Approximate values from a learned model for real and hypothetical materials (not simulated directly).

According to ML-DFT (r2SCAN), Zr6Pd7Ga16 (Fm-3m) has a Drude plasma frequency of 2.55 eV.